Surrogate-model predictions

When La$_2$O$_2$S(0001) with an Au(100) overlayer is calculated with ML-r2SCAN+rVV10 (remark: this method failed a lab check: work of separation), the work of separation is 0.85 J/m².